* a-Al-Ba-O-N (cation ratio Al:Ba = 80:20, N/(N+O) = 0.16): ML-r2SCAN+rVV10 (remark: a learned potential made the glass) density 3.70 g/cm³
* a-Ge–Sb–Se (5 at.% Ge, 21 at.% Sb and 74 at.% Se): ML-r2SCAN+rVV10 (remark: a learned potential made the glass) density 4.80 g/cm³
* a-ZnGaAlInOx (Zn:Ga:Al:In = 70:17:8:5): ML-r2SCAN+rVV10 (remark: a learned potential made the glass) density 5.32 g/cm³
* amorphous Si63Mg28Ti9 oxynitride with 24% N: ML-r2SCAN+rVV10 (remark: a learned potential made the glass) density 2.85 g/cm³